Please note that all values here are machine-learned estimates of the indicated method's results, not actual calculations or measurements. Some random noise has been added.

Within estimated r2SCAN, the interface segregation energy (lowest-energy interface site minus semiconductor bulk site) for a single Ag interstitial at the interface that Si$_3$Ge(001) forms with a-Al$_{0.5}$Ca$_{0.5}$O$_{0.91}$N$_{0.23}$ (remark: an idealized interface; a learned potential made the glass) comes to -1.4 eV.
[estimated HSE06] The binding energy (positive if they attract) (between neutral defects) for a defect pair of a molybdenum atom occupying a gallium lattice site and a bromine atom occupying an arsenic lattice site in cubic GaAs is 0.4 eV.
If estimated HSE06 is used for an O vacancy neighboring a substitutional Bi impurity at the O site in theta-aluminium oxide, the resulting E_bind (neutral pair from neutral constituents, isolated defects minus complex) is about 3.6 eV.
Estimated association energy for neutral pair from neutral constituents (energy released on pairing) for a vacancy of In next to Co on In's site in zinc-blende InP (F-43m) (estimated HSE06): about 0.4 eV.
Estimated r2SCAN+rVV10 puts the relaxed separation energy per unit area for the Zr(0001)/FeB-structured TiSi(110) interface after the addition of 2.7 atoms/nm² of Zr (remark: this method has passed no lab check, and failed one on pairs that react) at 3.3 J/m2.
The pairing energy (energy released on pairing) for neutral pair from neutral constituents for the Hf-Sr pair (HfAl–SrAl) in theta-Al2O3, according to estimated HSE06, is 5.1 eV.
The estimated r2SCAN prediction for the dopant segregation energy (positive if the dopant prefers the semiconductor interior to every interface site) of an extra O atom between lattice sites at the plane of contact between Cr and Si(111) (remark: an idealized interface) is about -0.6 eV.
